Estimated by a model fitted to DFT

formula & functional & remark & result \\
\hline
P4_2/mnm SnO2 (101) on top of P3_121 AlPO4 (0001) & surrogate r²SCAN+rVV10 & - & work of separation per unit area 2.27 J m-2 \\
La (001)/YB-terminated YB2 (11−21) & surrogate r²SCAN+rVV10 & this method has passed no lab check, and failed one on pairs that react & interface separation energy 2.33 J m-2 \\
Pm-3n Nb3Au (100) on top of Im-3m K (110) & surrogate r²SCAN+rVV10 & - & work of separation per unit area 1.16 J m-2 \\
In(101) on Si3N4(10−10) (α-silicon nitride structure) & surrogate r²SCAN+rVV10 & this method failed its lab check & interface separation energy 1.52 J m-2 \\